Values estimated by a neural network for materials that may not exist (not calculations).

crystal; theory; intergranular segregation free energy [eV]
Hg impurity in Ta at T = 850 K; ML-r2SCAN meta-GGA; -0.48
Zr impurity in Al at T = 650 K; ML-r2SCAN meta-GGA; -0.43